Crystal & Symmetry & Case & Theory & Remark & Result \\
\hline
GaN channel with an a-Hf0.6B0.4O1.1N0.47 dielectric & - & - & ML-r²SCAN with hybrid band edges & a learned potential made the glass; this method failed a lab check & electron barrier 1.87 eV \\
Zn3BiPS3 & Amm2 & - & ML-r2SCAN meta-GGA & - & electronic permittivity by r2SCAN 7.78 \\
V4Cu2NiGeO15 & Pc & - & ML-r²SCAN+U & - & shear modulus 46.5 GPa \\
Be2PoTe & Pmc21 & H_i & an ML model of the study of a defect (r²SCAN+rVV10, against HSE06's band edges) & further charges may be stable & defect's formation energy in mid-gap, under the growth that favours it 1.16 eV \\
Ir2PtB2 & I4/mmm & - & ML-r2SCAN meta-GGA & - & bulk modulus 299 GPa \\
Ti2SbP & R3m & - & ML-r2SCAN meta-GGA & - & phonon-limited resistivity at 300 K 37.7 μΩ cm \\
IrRu electrode on a-HfO2 & - & - & ML-r2SCAN meta-GGA & a learned potential made the glass & unrelaxed work of separation 2.11 J/m² \\
Na4AlCoF12 & P-1 & Na_Al + Al_Na antisite pair, charge: 0 & ML-r²SCAN+U & - & energy to exchange two nearby atoms 1.78 eV \\